Estimates, from a fitted model

# ML-estimated refractive index; ML-estimated modulus of elasticity [GPa]
Re0.2W0.8O3 2.45 161
BaMo$_{1.96}$Ru$_{0.04}$Se$_{2}$O$_{11}$ 2.02 62
Ge4N7SrY 2.28 202
Na$_{2}$Mg$_{2}$Bi$_{12}$O$_{21}$ 2.37 74
NH$_{4}$CdBr$_{3}$ 1.80 19.6
Ba3Zn2B6F28 1.40 39.2
ZnH$_{6}$CSO$_{9}$ 1.54 39.3
V$_{0.9}$Se$_{0.1}$O$_{2}$ 2.38 117
Cs$_{2}$Cd$_{8}$Si$_{3}$S$_{3}$O$_{24}$ 1.73 85
InAs$_{0.19}$P$_{0.81}$ 3.20 82
LuSeF [P4/nmm] 2.29 100
K3VF6 [P21/c] 1.40 43.8
K$_{2}$Ti$_{3}$Si$_{4}$O$_{15}$ 1.82 152
Sr2Cu(VO4)2 1.95 91
Ce$_{0.76}$Sn$_{0.24}$O$_{2}$ 2.32 197
Na$_{2}$PdO$_{3}$ 2.42 130
Rb2SCl6 [Fm-3m] 1.97 20.8
AlTbTeH$_{4}$ 2.71 77
Cs$_{2}$KC$_{3}$O$_{6}$ 1.57 27.1
MgWS$_{4}$ 2.65 49.1
Er$_{2}$ZrS$_{5}$ 2.94 116
Ba$_{7}$H$_{12}$Br$_{2}$ 1.96 45.7
NiClF 1.78 59
Dy$_{2}$SeOI$_{2}$ 2.32 46.7